Output of a DFT surrogate.

With ML-DFT-r2SCAN, we obtain for Ti3InN (Cmmm) an elastic shear modulus of 71 GPa.